Rough figures, taken from calculations and perturbed at random.

Applied to a GeH/PbI2 van der Waals heterostructure, approximate r²SCAN+rVV10 with HSE06 band edges gives the conduction-band offset (GeH minus PbI2) as about 1.2 eV.
Note on a BiTeBr/PtSe2 van der Waals heterostructure: conduction-band offset (BiTeBr minus PtSe2) with approximate r²SCAN+rVV10 with HSE06 band edges is -1.3 eV.
Based on approximate r²SCAN+rVV10 with HSE06 band edges, the conduction-band offset (BiOBr minus Bi2Se3) for a BiOBr/Bi2Se3 van der Waals heterostructure is estimated at about 0.3 eV.
What does approximate r²SCAN+rVV10 with HSE06 band edges give for the conduction-band offset (Mg(OH)2 minus SnS2) of Mg(OH)2 on SnS2 (remark: unreliable, as it has next to no gap)? about 3.4 eV.
[approximate r²SCAN+rVV10 with HSE06 band edges] The conduction-band offset (PtSTe minus MoSe2) for PtSTe on MoSe2 is about 0.26 eV.
Within approximate r²SCAN+rVV10 with HSE06 band edges, the conduction-band offset (SnS minus BiClTe) for a SnS/BiClTe van der Waals heterostructure comes to 1.81 eV.
For a HfSe2/Mo0.5W0.5Te2 van der Waals heterostructure, approximate r²SCAN+rVV10 with HSE06 band edges gives the conduction-band offset (HfSe2 minus Mo0.5W0.5Te2) as about -0.8 eV.
Question: For a GaSe/PtSe2 van der Waals heterostructure, what is the conduction-band offset (GaSe minus PtSe2) in approximate r²SCAN+rVV10 with HSE06 band edges? Answer: 0.6 eV.
